Machine-learning estimates for materials that may not exist

1. Fm-3m BaSe(100) on Fd-3m ZrW2(100): ML-r2SCAN+rVV10 (remark: this method failed a lab check) work of separation 1.60 J m-2
2. P4/nmm AcOBr(001) on P21/m TiS3(001): ML-r2SCAN+rVV10 (remark: this method failed a lab check) work of separation 0.25 J m-2
3. orthorhombic OsP2(010) on orthorhombic BaZnF4(010): ML-r2SCAN+rVV10 (remark: this method failed a lab check) work of separation 0.36 J m-2
4. F-43m VFeSb(110) on R-3m Bi2Te3(0001): ML-r2SCAN+rVV10 (remark: this method failed a lab check) work of separation 1.21 J m-2
5. cubic YPt3(110) on orthorhombic BaTiO3(100): ML-r2SCAN+rVV10 (remark: this method failed a lab check) work of separation 2.19 J m-2
6. trigonal BaMg2Bi2(0001) on tetragonal NiF2(100): ML-r2SCAN+rVV10 (remark: this method failed a lab check) work of separation 0.89 J m-2
7. cubic ZrN(100) on cubic SrCl2(110): ML-r2SCAN+rVV10 (remark: this method failed a lab check) work of separation 0.55 J m-2
8. spinel MgSc2S4(110) on tetragonal BaTiO3(110): ML-r2SCAN+rVV10 (remark: this method failed a lab check) work of separation 1.25 J m-2
9. Fm-3m NaBr(100) on Pnma Fe3C(110): ML-r2SCAN+rVV10 (remark: this method failed a lab check) work of separation 0.58 J m-2
10. hexagonal VB2(10-12) on cubic BaSnO3(100): ML-r2SCAN+rVV10 (remark: this method failed a lab check) work of separation 3.03 J m-2
11. CaCu5-type ThIr5(0001) on 1T-PtTe2(0001): ML-r2SCAN+rVV10 (remark: this method failed a lab check) work of separation 2.33 J m-2
12. cubic Ge(100) on cubic BaTe(100): ML-r2SCAN+rVV10 (remark: this method failed a lab check) work of separation 0.65 J m-2
13. δ-NbN(100) on cubic YSb(100): ML-r2SCAN+rVV10 (remark: this method failed a lab check) work of separation 1.21 J m-2
14. hexagonal TaB2(10-11) on tetragonal ZrO2(100), coincidence cell 4: ML-r2SCAN+rVV10 (remark: this method failed a lab check) work of separation 1.46 J m-2
15. orthorhombic Ti9Se2(010) on cubic TiN(100), coincidence cell 2: ML-r2SCAN+rVV10 (remark: this method failed a lab check) work of separation 1.90 J m-2
16. orthorhombic Cu3Sn(100) on rhombohedral B(01-12): ML-r2SCAN+rVV10 (remark: this method failed a lab check) work of separation 2.67 J m-2
17. CsCl-type HoHg(100) on hexagonal Ru(0001), coincidence cell 2: ML-r2SCAN+rVV10 (remark: this method failed a lab check) work of separation 3.97 J m-2
18. Fm-3m NaBr(100) on R-3m RbHoS2(11-20), fit 2: ML-r2SCAN+rVV10 (remark: this method failed a lab check) work of separation 0.40 J m-2
19. P-6m2 WN(0001) on Fm-3m PbS(111): ML-r2SCAN+rVV10 (remark: this method failed a lab check) work of separation 1.90 J m-2
20. L12 ScRh3(100) on cubic BaSnO3(110), coincidence cell 4: ML-r2SCAN+rVV10 (remark: this method failed a lab check) work of separation 2.62 J m-2
21. Fm-3m HfC(100) on Pnma Ru2Si(100): ML-r2SCAN+rVV10 (remark: this method failed a lab check) work of separation 3.80 J m-2
22. hexagonal WN(10-10) on tetragonal FeGa3(001): ML-r2SCAN+rVV10 (remark: this method failed a lab check) work of separation 1.62 J m-2
23. Fddd Ag2SO4(011) on P-62m SrP(10-10): ML-r2SCAN+rVV10 (remark: this method failed a lab check) work of separation 1.78 J m-2
24. cubic AlP(110) on rutile RuO2(100): ML-r2SCAN+rVV10 (remark: this method failed a lab check) work of separation 2.34 J m-2